# Machine-learning estimates for possibly hypothetical materials

ML-DD-r2SCANH with spin-orbit coupling run on KTlCaO3 (C2/c) finished: DD-r²SCANH Eg(min. direct) − Eg(fundamental) = 0.076 eV
ML-DD-r2SCANH run on Ca2BeSi2O7 (P-42_1m) finished: DD-r²SCANH Eg(min. direct) − Eg(fundamental) = 0.146 eV
ML-DD-r2SCANH with spin-orbit coupling run on Zn2PdO4 (Imma) finished: DD-r²SCANH Eg(min. direct) − Eg(fundamental) = 0.049 eV
ML-DD-r2SCANH with spin-orbit coupling run on Rb2TeO3 (P21/c) finished: DD-r²SCANH Eg(min. direct) − Eg(fundamental) = 0.055 eV
ML-DD-r2SCANH with spin-orbit coupling run on CdAl4P4Te (R3m) finished: DD-r²SCANH Eg(min. direct) − Eg(fundamental) = 0.527 eV
ML-DD-r2SCANH with spin-orbit coupling run on MgZn2Se3 (Cmc21) finished: DD-r²SCANH Eg(min. direct) − Eg(fundamental) = 0.000 eV
ML-DD-r2SCANH with spin-orbit coupling run on As2Se2S (Pnma) finished: DD-r²SCANH Eg(min. direct) − Eg(fundamental) = 0.062 eV
ML-DD-r2SCANH with spin-orbit coupling run on Ge4CSe6 (Cc) finished: DD-r²SCANH Eg(min. direct) − Eg(fundamental) = 0.065 eV
ML-DD-r2SCANH with spin-orbit coupling run on Sr2SbN3 (Cmc2_1) finished: DD-r²SCANH Eg(min. direct) − Eg(fundamental) = 0.029 eV
ML-DD-r2SCANH with spin-orbit coupling run on K2ZnP (Cmcm) finished: DD-r²SCANH Eg(min. direct) − Eg(fundamental) = 0.126 eV
ML-DD-r2SCANH with spin-orbit coupling run on Sr2Hf2Fe3Ge3S9 (P-1) finished: DD-r²SCANH Eg(min. direct) − Eg(fundamental) = 0.057 eV
ML-DD-r2SCANH with spin-orbit coupling run on SnSc4Se8 (F-43m) finished: DD-r²SCANH Eg(min. direct) − Eg(fundamental) = 0.005 eV
ML-DD-r2SCANH with spin-orbit coupling run on cadmium pyrotantalate (P-1) finished: DD-r²SCANH Eg(min. direct) − Eg(fundamental) = 0.115 eV
ML-DD-r2SCANH with spin-orbit coupling run on Cu2Te7Se7S (P-1) finished: DD-r²SCANH Eg(min. direct) − Eg(fundamental) = 0.097 eV
ML-DD-r2SCANH with spin-orbit coupling run on Sr4PbSe2S3 (R-3m) finished: DD-r²SCANH Eg(min. direct) − Eg(fundamental) = 0.093 eV
ML-DD-r2SCANH with spin-orbit coupling run on Cd2HgTe2Se (P-1) finished: DD-r²SCANH Eg(min. direct) − Eg(fundamental) = 0.000 eV
ML-DD-r2SCANH with spin-orbit coupling run on Li4AlNbO6 (P-1) finished: DD-r²SCANH Eg(min. direct) − Eg(fundamental) = 0.069 eV
ML-DD-r2SCANH with spin-orbit coupling run on Sb7PSe14S2 (C2/m) finished: DD-r²SCANH Eg(min. direct) − Eg(fundamental) = 0.069 eV
ML-DD-r2SCANH with spin-orbit coupling run on MgGa2Te2S2 (P-42m) finished: DD-r²SCANH Eg(min. direct) − Eg(fundamental) = 0.011 eV
ML-DD-r2SCANH with spin-orbit coupling run on ordered Sn0.75Si0.25O2 (P-42_1m) finished: DD-r²SCANH Eg(min. direct) − Eg(fundamental) = 0.000 eV
ML-DD-r2SCANH with spin-orbit coupling run on Au2CdSiTeSe3 (Cm) finished: DD-r²SCANH Eg(min. direct) − Eg(fundamental) = 0.012 eV
ML-DD-r2SCANH with spin-orbit coupling run on Mg2AsN3 (C2/m) finished: DD-r²SCANH Eg(min. direct) − Eg(fundamental) = 0.171 eV
ML-DD-r2SCANH with spin-orbit coupling run on RaAg2O2 (I4_1/amd) finished: DD-r²SCANH Eg(min. direct) − Eg(fundamental) = 0.000 eV
ML-DD-r2SCANH with spin-orbit coupling run on SbTa3O9 (Pnma) finished: DD-r²SCANH Eg(min. direct) − Eg(fundamental) = 0.030 eV